amorphous Hf70Al22Zn8 oxide; ML-r²SCAN with HSE06's shift (remark: a learned potential made the glass; this method failed a lab check); refractive index at 633 nm 2.014
Zr2Ga2Au (Amm2); ML-r²SCAN; universal anisotropy index 0.30
LaCu2 (10-11) on top of Ru (10-10); ML-r²SCAN+rVV10; contact potential -1.73 eV
K2Hg3Si2Se8 (C2, monoclinic); ML-r²SCAN+rVV10; cohesive energy 3.05 eV/atom
Er (0001) contact to ZnSnF6 (01-12); ML-r²SCAN+rVV10 with HSE06 band edges (remark: this method failed a lab check; 4f levels left out); hole barrier 5.93 eV
Ba2Mg16In (Cm); ML-r²SCAN; net moment 0.001 μB/atom
CsTeO2F (Cm, monoclinic); ML-r²SCAN+SOC; valence spin splitting coefficient α 0.1141 eV Å
V6NiCo (Pm-3, cubic); ML-r²SCAN; permittivity at 633 nm (ε2) 39.2
Y2TaSc4Ga3 (P-4m2); ML-r²SCAN; bulk over shear modulus 1.93
Pr8Sc4Mn13H14O38 (P21/m); ML-r²SCAN+U+rVV10 (remark: 4f moments left out); largest atomic moment 4.0 μB
RbPbVBr6 (P312, trigonal); ML-r²SCAN+U+rVV10 shifted to the HSE06 gap; birefringence at 589 nm 0.168
Zr3CrN6 (P312, trigonal); ML-DD-r²SCANH with spin-orbit coupling; excess of the least direct gap over the band gap by DD-r2SCANH 0.124 eV
GaAuSi2 (Cmcm, orthorhombic); ML-r²SCAN; longitudinal sound speed 4.45 km/s
Hf5Cu (P-62m, hexagonal); ML-r²SCAN; interband ε2 (1 eV) 43.8
Ba2Sb3SGe4 (P-4m2, tetragonal); ML-r²SCAN; width of hyperbolic range 0.327 eV
La6BaIn2 (R3m); ML-r²SCAN; resistivity times mean free path 29.8 ×10⁻¹⁶ Ω m²
MgSnN2 (I-42d); ML-r²SCAN; predicted least direct gap with spin-orbit coupling 1.48 eV
Ca4Y9Te9I7Br (C2/m); ML-r²SCAN+rVV10; highest plasma frequency 2.95 eV
Na2HgI4(110) slab (I-4, tetragonal); ML-r²SCAN+rVV10; filled surface states above valence top 0.228 eV
La2CoRu3Si4 (P-6m2, hexagonal); ML-r²SCAN; elastic constant (C33) 167 GPa
K2MgCl4 (Pbam); ML-r²SCAN; cohesive energy with spin-orbit coupling 3.45 eV/atom
Ga4IrPd3Pt2 (Pmmn, orthorhombic); ML-r²SCAN; spin polarisation at Fermi level 1 %
MgHgS2 (Pmn2_1, orthorhombic); ML-r²SCAN; electron density of states mass 0.181 m_e
SnSeS (C2/m, monoclinic); ML-HSE; net moment 0.000 μB/atom
W10Ga2C9 (P-6m2, hexagonal); ML-r²SCAN; cohesive energy 7.44 eV/atom
Sc3Rh2Au (P4/mmm, tetragonal); ML-r²SCAN; predicted band gap with spin-orbit coupling 0.00 eV
Al7V7Fe7CoRe10 (P2/m, monoclinic); ML-r²SCAN; spin polarisation of current -4 %
Ag8Pd4Au3S24 (Imm2, orthorhombic); ML-r²SCAN; interband ε2 (3 eV) 7.08
La2Ni4AlCo3 (P-4m2, tetragonal); ML-r²SCAN; highest plasma frequency 2.84 eV
TaRuS4 (Pmn21); ML-r²SCAN+rVV10; longitudinal sound speed 3.76 km/s
Fr2NaUSnOsO9 (P42/m); ML-HSE; electronic polarisability 28.8 Å³ per formula unit
MgVIr (P1); ML-r²SCAN; states at Fermi level with spin-orbit coupling 0.453 per eV per atom